Crystal, Symmetry, Case, Theory, Remark, Result
CaMg2Bi2SbPd3, #38, -, ML-DFT (r2SCAN), -, E_f -0.58 eV per atom
Ba6Ga3B3Pb4Cl2O18, #2, -, ML-hybrid DFT (HSE06), -, predicted energy band gap 4.13 eV
Sr4LiMgBiTe4, P4/nmm, -, ML-r2SCAN+rVV10, -, E_f -1.61 eV per atom
NaSbO3/Ca0.5Pb0.5Sn0.5Ti0.5O3 on Ba0.5Sr0.5Sn0.25Ti0.75O3(001), -, -, an ML model of a dielectric-dependent hybrid + SOC, this method failed a lab check, electron barrier from NaSbO3 into Ca0.5Pb0.5Sn0.5Ti0.5O3 2.21 eV
zinc oxysulfate, #11, substitutional N on the O site (NO), ML-r2SCAN with HSE06 band edges, further charges may be stable, transition level ε(−/0) measured from the VBM 1.92 eV
"Al0.0625Ga0.9375As0.5Sb0.5–InP heterointerface, coherently strained to (001)-oriented In0.75Al0.25As", -, -, ML-HSE06 + SOC, this method failed a lab check, hole barrier from Al0.0625Ga0.9375As0.5Sb0.5 into InP 0.74 eV
Dy9Cr3CuMoS18, P-1, -, ML-DFT (r2SCAN), -, bulk modulus K 78 GPa
ordered CuIn0.5Al0.5S2, #82, substitutional Sr on the In site (SrIn), ML-hybrid DFT (HSE06), further charges may be stable, transition level ε(−/0) measured from the VBM 0.23 eV